Rough figures, taken from calculations and perturbed at random.

In approximate HSE06+SOC, the electron barrier height shift associated with substitutional Ga on Si site 5 (5 Ti and 3 Si neighbors) in the film of the amorphous Ti0.50Si0.50/Si contact (sample 1) is 0.05 eV.
The solute-vacancy binding energy (positive = attractive) that approximate DFT-r2SCAN assigns to Re migration by the vacancy mechanism in Ag (Fm-3m, fcc, on Ag's site, paired with a vacancy of Ag) (remark: The lowest form has the vacancy as far from the guest as the definition allows, so they may repel, and be kept together only by the definition) is 0.0 eV.
Within the approximate PBE0 approximation, the pairing energy (positive means attraction) for (N_O–Va_O) (q = +4) formed from N_O (q = +2) + Va_O (q = +2) for a nearest-neighbor N_O–Va_O pair in hexagonal lanthanum oxide (P-3m1, trigonal) (remark: the host may rearrange around N_O(+2); a level of N_O–v_O may be missing) takes the value about -0.08 eV.
Going by approximate DFT-r2SCAN, the lowest calculated energy vs. the NN pair (charge -1, separation 4.71 Å) for a nearest-neighbor C_Ge–Ga_Ge pair in germanium should be 0.3 eV.
The approximate dielectric-dependent hybrid+SOC data give the electron barrier from the first layer into the second layer for a β-AlGaO3/β-Ga2O3 heterostructure on β-Al0.5Ga1.5O3(−201) as about -0.89 eV.
For reference, the approximate DFT-r2SCAN (−2/−4) defect level above the top of the valence band for a nearest-neighbor B_Si–P_Si pair in beta-silicon nitride (remark: some electrons of B_Si–P_Si(-4) may be the host's own; B_Si–P_Si(-4) may not be converged) is about 4.4 eV.
Checked the approximate PBE0 (+1/0) defect level above the top of the valence band for the point defect S_O in alpha-quartz germanium dioxide and got about 2.19 eV.
Applied to migration of the Ga interstitial in orthorhombic yttrium fluoride (q = +3), approximate DFT-HSE06 gives the migration energy along [0 1 0] as about 1.75 eV.
